CaGa₃B₄O₁₂ (space group R32, #155) by ML-DFT-HSE06 → estimated E_gap 0.00 eV